Machine-learning estimates, not calculations

Calculations on TaNi₃ (100) on germanium selenide (100) with ML-r2SCAN+rVV10 (remark: this method failed a lab check: work of separation) yield a work of separation of 2 J/m². With ML-r2SCAN+rVV10, we obtain for aluminum diboride (101̄1) on trinickel silicide (111) a work of separation of 3.62 J/m². With ML-r2SCAN+rVV10, we obtain for aluminum (110) on ditellurium pentoxide (101̄) (remark: this method failed a lab check: work of separation) a work of separation of 2.99 J/m². With ML-r2SCAN+rVV10, we obtain for yttrium oxyorthogermanate (101̄) on barium hexafluoronickelate(IV) (112̄0) a work of separation of 0.92 J/m². With ML-r2SCAN+rVV10, we obtain for rhodium (111) on Nb₆C₅ (021) a work of separation of 3.99 J/m². Calculations on P63/mmc Zn(0001) on Pm-3m VRh3(111) with ML-r2SCAN+rVV10 yield a work of separation of 3.82 J/m². With ML-r2SCAN+rVV10, we obtain for ruthenium (101̄0) on LaMg₃ (110) a work of separation of 3.57 J/m². Calculations on indium (110) on YAg (110) with ML-r2SCAN+rVV10 yield a work of separation of 1.98 J/m². With ML-r2SCAN+rVV10, we obtain for Fd-3m LaRh2(111) on Im-3m Ta(111) a work of separation of 3.82 J/m². With ML-r2SCAN+rVV10, we obtain for P4/mbm Nb3B2(110) on F-43m HfPdSn(110) (remark: this method failed a lab check: work of separation) a work of separation of 4.03 J/m². Calculations on platinum monogermanide (001) on tantalum hemicarbide (101̄0) with ML-r2SCAN+rVV10 yield a work of separation of 4.18 J/m². Calculations on palladium diantimonide (100) on hafnium nitride (100) with ML-r2SCAN+rVV10 yield a work of separation of 1.76 J/m². Calculations on barium carbonate (100) on magnesium fluoride (101) with ML-r2SCAN+rVV10 yield a work of separation of 0.84 J/m². With ML-r2SCAN+rVV10, we obtain for Sb(0001) on Si-ended Mo5Si3(110) (W5Si3 structure) (remark: this method has passed no lab check, and failed one on pairs that react) a work of separation of 0.97 J/m². Calculations on I4/mcm Hf2Si(211) on Pm-3m ZrRh3(100) with ML-r2SCAN+rVV10 yield a work of separation of 5.08 J/m². Calculations on Pbcn MgTe2O5(001) on P4/nmm LiOH(001) with ML-r2SCAN+rVV10 yield a work of separation of 0.21 J/m². With ML-r2SCAN+rVV10, we obtain for TmMg (100) on Nb₃Se₄ (101̄0) a work of separation of 2.24 J/m². With ML-r2SCAN+rVV10, we obtain for titanium hydride (101) on sodium chloride (110) (remark: this method failed a lab check: work of separation) a work of separation of 0.37 J/m². With ML-r2SCAN+rVV10, we obtain for Pd₃Sn (100) on BeO₂H₂ (011) (remark: this method failed a lab check: work of separation) a work of separation of 0.63 J/m². With ML-r2SCAN+rVV10, we obtain for lutetium (101̄1) on beryllium carbide (111) (remark: this method failed a lab check: work of separation) a work of separation of 1.47 J/m². With ML-r2SCAN+rVV10, we obtain for titanium diboride (101̄2) on dimolybdenum nitride (001) a work of separation of 4.56 J/m². With ML-r2SCAN+rVV10, we obtain for P-3m1 CaZn2As2(0001) on P42/nmc ZrO2(100) a work of separation of 1.19 J/m². Calculations on Pt₂Si₃ (101̄0) on Pb₂OClF (010) with ML-r2SCAN+rVV10 (remark: this method failed a lab check: work of separation) yield a work of separation of 0.43 J/m². With ML-r2SCAN+rVV10, we obtain for Ag₂BaGeS₄ (001) on lead telluride (110) a work of separation of 0.5 J/m². With ML-r2SCAN+rVV10, we obtain for Fm-3m Rh(100) on F-43m NiMnSb(111) a work of separation of 4.56 J/m². With ML-r2SCAN+rVV10, we obtain for P63/mmc Nd(0001) on F-43m SiC(100) (remark: this method failed a lab check: work of separation) a work of separation of 4.17 J/m². Calculations on hafnium nitride (100) on dysprosium (101̄1) with ML-r2SCAN+rVV10 yield a work of separation of 2.36 J/m². With ML-r2SCAN+rVV10, we obtain for tantalum nitride (101̄0) [P6̄m2] on iridium oxide (101) a work of separation of 2.04 J/m². With ML-r2SCAN+rVV10, we obtain for SrSn (010) on ceria (111) (remark: this method failed a lab check: work of separation) a work of separation of 1.13 J/m². With ML-r2SCAN+rVV10, we obtain for a cadmium (0001)/titanium monosilicide (001) stack (remark: this method has passed no lab check, and failed one on pairs that react) a work of separation of 1.58 J/m². With ML-r2SCAN+rVV10, we obtain for a potassium (110)/titanium carbide (001) stack (remark: this method has passed no lab check, and failed one on pairs that react) a work of separation of 0.66 J/m². With ML-r2SCAN+rVV10, we obtain for titanium carbide (100) on Nb₅Se₄ (110) a work of separation of 1.24 J/m².